The numbers that follow are not calculations or measurements: all are machine-learned estimates of what the specified method would give. Some random noise has been added.

The ML-r²SCAN result for the interfacial work of separation of an overlayer of Pd(111) on orthorhombic perovskite-type SrSnO3(001) with F at a dose of 8.7e14 cm^-2 at the buried interface (remark: not checked against measurements) is 1.8 J/m2.
Within the ML-r2SCAN+rVV10 approximation, the interfacial work of separation for Ag(111) in contact with SiO2(111) (α-cristobalite type) across an interface containing 4.8e14 H atoms per square centimetre (remark: this method failed a lab check: a work of adhesion's change between two substrates) takes the value 0.50 J/m2.
For the relaxed work of separation for Ni(001)/In2O3(110) (bixbyite type) with B at an areal density of 9.6 nm^-2 between film and substrate (remark: this method failed a lab check: a work of adhesion's change between two substrates), the ML-r2SCAN+rVV10 value is 2.7 J/m2.
For Ag(111) bonded to C-terminated tungsten carbide-type WC(0001) with F at 0.14 monolayer coverage in between (remark: not checked against measurements), the ML-r²SCAN relaxed film-substrate work of separation is 1.98 J/m2.
Estimated relaxed separation work for the Pt(111)-on-ZrO2(001) (baddeleyite type) interface carrying Zr at 1/2 monolayer coverage (remark: not checked against measurements) (ML-r²SCAN): about 2.1 J/m2.
Our ML-r2SCAN+rVV10 estimate of the relaxed work of separation (impurity left on the energetically preferred surface) for the In(101)/Nb-terminated 211 MAX-type Nb2AlC(0001) stack with B at an areal density of 5.3 nm^-2 between the layers (remark: this method has passed no lab check, and failed one on pairs that react) is 2.9 J/m2.
The short answer is that the ML-r2SCAN+rVV10 interfacial work of separation for an interface holding Cl at 6.5 atoms per nm² between Sb(0001) and Nb-terminated aluminium diboride-type NbB2(0001) (remark: this method has passed no lab check, and failed one on pairs that react) is 0.4 J/m2.
Density functional theory with ML-r2SCAN+rVV10 puts the impurity-modified work of separation for an overlayer of Y(0001) on rock salt-type MgO(001) with a sheet density of 1.2e15 O atoms per cm² at the buried interface (remark: this method failed a lab check: a work of adhesion's change between two substrates) at about 0.72 J/m2.
Checked the ML-r2SCAN+rVV10 work of separation (relaxed, with the impurity staying on whichever surface gives the lower energy) for Pt(001) on TiO2(100) (rutile type) with B at 1/3 monolayer coverage trapped beneath the film (remark: this method failed a lab check: a work of adhesion's change between two substrates) and got about 1.1 J/m2.
Turning to the V(110)/lithium niobate-type LiTaO3(10-10) interface after the addition of Mn impurities at 9.2e14 cm⁻² (remark: this method failed a lab check: a work of adhesion's change between two substrates), the ML-r2SCAN+rVV10 interfacial work of separation amounts to 1.8 J/m2.
Turning to wolframite-type ZnWO4(010) coated with Pd(111), with 5.1e14 atoms/cm² of Cl at the boundary (remark: this method failed a lab check: a work of adhesion's change between two substrates), the ML-r2SCAN+rVV10 relaxed film-substrate work of separation amounts to about 0.42 J/m2.
ML-r2SCAN+rVV10 | Ti-terminated 312 MAX-type Ti3SiC2(0001) covered first with a sheet density of 1.2e15 O atoms per cm² and then with Sn(100) (remark: this method has passed no lab check, and failed one on pairs that react) | work of adhesion (energy per area to part the interface into relaxed surfaces, leaving the impurity where the energy is lower) | 0.75 J/m2
For an overlayer of Al3Sc(111) on TiSi2(111) (C54 type) with 1.0e15 H atoms per square centimetre at the buried interface (remark: this method has passed no lab check, and failed one on pairs that react), we find the ML-r2SCAN+rVV10 relaxed work of separation (impurity left on the energetically preferred surface) to be about 1.0 J/m2.
Entry for a film of Sr(111) on W-terminated tungsten carbide-type WC(0001) with Cl impurities at 4.3e14 cm⁻² at the interface (remark: this method has passed no lab check, and failed one on pairs that react): ML-r2SCAN+rVV10 separation energy per unit area (after relaxation, impurity kept on the side that minimizes the energy) = 1.8 J/m2.
The relaxed work of separation (impurity left on the energetically preferred surface) obtained with ML-r²SCAN for the Au(111)/rock salt-type KCl(001) junction incorporating 13.7 atoms of B per square nanometre (remark: not checked against measurements) is 0.0 J/m2.
Evaluating the relaxed work of separation (cost per unit area of detaching the film, with the impurity on the more favourable face) for In(101)/Al-terminated 211 MAX-type Ti2AlN(0001) with 5.8e14 atoms/cm² of O between film and substrate (remark: not checked against measurements) with ML-r²SCAN gives 0.5 J/m2.
